ML estimates for materials that may not exist

[ML-r2SCAN shifted to the HSE06 gap] HfNiN2 (No. 166): lowest photon energy with direct absorption coefficient α_dir ≥ 10 μm⁻¹ = 2.8 eV
[ML-DFT-r2SCAN] Cu2FeGaYGe2 (No. 164): ε2^inter(2 eV) = 20
[ML-DFT-r2SCAN] ZrIrBi (Amm2): product of electrical resistivity ρ and carrier mean free path λ = 29 ×10⁻¹⁶ Ω m²
[ML-r2SCAN+U+rVV10] Tl2CoCl4 (P21/m): electron DOS effective mass = 11 m_e
[ML-r2SCAN shifted to the HSE06 gap] TmLiKF5 (No. 14): refractive index in the long-wavelength limit = 1.46
[ML-r2SCAN+rVV10 and r2SCAN] KGeAs (Pmn21): maximum TSM electromechanical coupling k² = 1 %
[ML-DFT-r2SCAN] AlRuNaH6 (No. 216): energy offset of the second conduction band from the first = 2.0 eV
[ML-r2SCAN, against HSE06's band edges] GaMg2SbN4 (No. 31), Zn-on-Ga substitution (Zn_Ga): deepest defect level measured from the nearest band edge = 0.7 eV
[ML-DFT-r2SCAN] Sn2Sr5O9 (No. 5): mean atomic volume = 15 Å^3/atom
[ML-DFT-r2SCAN] Al6Y (No. 125): lowest plasmon energy ħω_pl = 15 eV
[ML-r2SCAN+rVV10] I4/mmm La2O2Te(101) on I4/mmm BaO2(110): interface dipole barrier = 0.3 eV
[ML-DFT-r2SCAN] CuSn15Cr4 (No. 123): E_coh per atom = 3.2 eV/atom